Machine-learning estimates, not calculations

compound  symmetry  system  functional  pair binding energy for n-type limit, E_F = E_c (energy cost of separating the pair) [eV]
monoclinic HfO2  P21/c  Na_Hf-Mg_Hf pair  ML-HSE06 hybrid DFT  -1.1